These calculated values have been blurred a little, so none is exact

wurtzite aluminum nitride (space group P63mc), Hf_Al-S_N complex by approximate HSE06 → transition level above valence band (+1/0) 4.49 eV